Machine-learned estimates follow: all values approximate what the named method would give, and none is a calculation or measurement. Some random noise has been added.

The surrogate r2SCAN functional places the work of adhesion (energy per area to part the interface into relaxed surfaces, leaving the impurity where the energy is lower) for the Li(110)/wurtzite-type AlN(11-20) interface after the addition of 1.1e15 atoms/cm² of N (remark: not checked against measurements) at about 0.2 J/m².
The short answer is that the surrogate r2SCAN segregation energy (minimum dopant energy over interface sites minus its energy within the semiconductor) for Al on a host lattice site placed at the NiGa (CsCl type)-on-Si(111) interface (remark: an idealized interface) is -1.9 eV.
The surrogate HSE06 number for the binding energy (neutral pair relative to its separate neutral parts, positive if bound) of bulk 2H-WS2 containing Mg occupying one W site and As substituting for S as nearest neighbours is 0.51 eV.
The separation energy per unit area (after relaxation, impurity kept on the side that minimizes the energy) that surrogate r2SCAN assigns to Mo(110) on orthorhombic perovskite-type LaScO3(001) with P impurities at 1.1e15 cm⁻² where the two meet (remark: not checked against measurements) is 0.8 J/m2.
The surrogate HSE06 value of the neutral-pair binding energy (positive when the pair is more stable than its separate neutral parts) for O on the Se sublattice paired with an adsorbed N atom at nearest-neighbour distance in monolayer MoSe2 is about -0.4 eV.
Note that the surrogate r2SCAN separation energy per unit area (after relaxation, impurity kept on the side that minimizes the energy) for the Ca(001)/Ga2O3(100) (β-gallia structure) interface with B at 2.00 monolayer coverage (remark: not checked against measurements) is about 0.73 J/m2.
System: B at a site normally held by Ge at the Pt/Ge(110) interface (remark: an idealized interface); functional: surrogate r2SCAN; segregation energy per atom (most stable interface position minus a position inside the semiconductor): -0.4 eV.
The surrogate HSE06 value of the cluster binding energy (isolated neutral vacancy and dopants minus the neutral cluster) for a vacancy decorated with three S and one Zn on adjacent substitutional sites in silicon is about 10.2 eV.
